Compound; Method; Remark; Result
Ti0.6La0.4O1.54N0.17/4H-SiC stack; ML-r²SCAN with hybrid band edges; "a learned potential made the glass; this method failed a lab check"; conduction band offset (insulator relative to the semiconductor) -0.29 eV
interface between Pb(001) and La2SiO5(100); ML-r²SCAN+rVV10 with HSE06 band edges; -; ΦBn 2.79 eV
amorphous Si32Ga10S58; ML-HSE06; a learned potential made the glass; predicted energy gap excluding band tails 3.07 eV
interface between V2C and AlAs(001); ML-r²SCAN with HSE06 band edges; this method failed a lab check; ΦBn 0.82 eV